Y6P2SbTe3 (C2/m) by ML-r2SCAN+rVV10 => energy of the lowest plasmon mode 14 eV
CuLuSr2 (No. 160) by ML-r2SCAN+rVV10 => energy of the lowest plasmon mode 8 eV
Ca2In5Te2Pd7Pt5 (No. 69) by ML-r²SCAN => energy of the lowest plasmon mode 12 eV
ZnGaGe4Pd2 (No. 12) by ML-r²SCAN => energy of the lowest plasmon mode 16 eV